Estimates for ideal, clean interfaces

formula  method  W_sep [J/m^2]
D022 NbGa3(112)/rhombohedral Y2C(10-14) interface  ML-r2SCAN+rVV10  2.3